Estimates from a network trained on simulations for materials that may not exist.

We ran an ML model of a dielectric-dependent hybrid with spin–orbit coupling on the KxAg1−xTaO3 (x = 0.5)/CaHfxTi1−xO3 (x = 0.25) heterojunction, pseudomorphic on SrTiO3(001) (remark: this method failed a lab check) and found that its valence-band edge of the first layer above that of the second layer is 0.4 eV.
When the (0 0 1) face of orthorhombic Ba2Sb in Pnma is calculated with ML-DFT (r2SCAN), the E_surf is 0.4 J m-2.
We ran ML-r2SCAN with HSE06 band edges on As_i in tetragonal AlAs2Ga in P-4m2 (optimal growth conditions for forming the defect) (remark: further charges may be stable) and found that its formation energy (EF = Eg/2) is 3.4 eV.
We ran ML-r2SCAN+rVV10 on melt-quenched amorphous Te0.46As0.35Si0.19 (remark: a learned potential made the glass) and found that its density is 4.7 g/cm3.